According to ML-r²SCAN+rVV10 with HSE06 band edges, hydrogen in an interstitial position in AgBi2Te3Cl (space group P2_1/m) (in the growth that favours it most) (remark: further charges may be stable) has a defect formation energy at mid-gap of 1.31 eV.
According to ML-r²SCAN, Rb2Sc3Mo3O12F9 (space group C2/m) has a static relative permittivity of 9.4.
According to ML-r²SCAN, Hf/Ti site exchange in Sr4Hf3TiO12 (space group P-1) (charge: 0) has an antisite pair formation energy (nearby sites) of 0.02 eV.
At the ML-r²SCAN level, BiIn2IrO8 (space group Cmmm) shows an effective mass of holes of 4.1 mₑ.
According to ML-r²SCAN, a neutral missing copper atom in Cu8Ge3 (space group R-3c) (Cu-rich) has a defect formation enthalpy ΔHf of 0.11 eV.
According to ML-r²SCAN+U, Na2Cr3O8 (space group C2/m) has an E_f of -1.95 eV atom⁻¹.
According to ML-r²SCAN, the (211) V2WOs surface (space group Fm-3m) has a workfunction of 4.17 eV.
At the ML-r²SCAN+U level, RaCeCo2O5 (space group P4/mmm) shows an estimated energy gap of 0.78 eV.
At the ML-r²SCAN+rVV10 with HSE06 band edges level, Hf(0001) deposited on BaZrO3(100), lattice match 3 (remark: this method failed a lab check) shows a ΦBn of 0.60 eV.
According to ML-r²SCAN+rVV10, CAsOF7 (space group P2_1/c) has a G-modulus of 6.2 GPa.
According to ML-HSE06, Ca2Si3O8 (space group P2_1) has an estimated energy gap of 6.40 eV.
According to ML-r²SCAN, BaNdCuO2(BO3) (space group P-31m) has a K0 of 112 GPa.
At the ML-r²SCAN+rVV10 with HSE06 band edges level, monolayer SnSe2 on VN(100) (remark: this method failed a lab check) shows a ΦBn of 0.04 eV.
At the ML-r²SCAN level, the (01-12) Ti6Sn2C surface (space group P-3m1) shows a surface energy γ of 1.71 J m-2.
At the ML-r²SCAN+rVV10 level, Rb2BiNpTe4 (space group P2/m) shows an estimated energy gap of 1.14 eV.
At the ML-r²SCAN level, Ba2Sr(BO3)2 (space group C2/m) shows an isotropic average of the lattice thermal conductivity tensor at 300 K without isotopic disorder (phonon Boltzmann equation, r2SCAN meta-GGA) of 1.93 W/m-K.
According to ML-r²SCAN, the (010) Tl2ICl5 surface (space group P2_1/m) has an E_vac − E_VBM of 6.91 eV.
According to ML-r²SCAN, the (30-1) Cu3AsSe2S2 surface (space group C2) has a surface energy γ of 0.31 J m-2.
According to ML-r²SCAN+rVV10, La4Lu7Bi2W7N15 (space group Pnma) has a K0 of 173 GPa.
According to ML-r²SCAN, MgCdRh12WN (space group P4/mbm) has an estimated energy gap of 0.00 eV.
At the ML-HSE06 level, H15C17N5ClO13F (space group C2) shows an estimated energy gap of 3.47 eV.
According to ML-HSE06, boron substituting for sulfur in HgCd2S3 (space group Cc) (remark: further charges may be stable) has a donor level (1+/0) above Ev of 1.22 eV.
According to ML-r²SCAN with HSE06's shift, non-crystalline hafnium titanium tantalum oxide (Ti/(Hf+Ti+Ta) = 0.38, Ta/(Hf+Ti+Ta) = 0.13) (remark: a learned potential made the glass; this method failed a lab check) has an estimated Tauc gap of 4.27 eV.
According to ML-r²SCAN+rVV10 with HSE06 band edges, the Cu(001)–brookite-structured TiO2(110) interface has a ΦBn of 0.39 eV.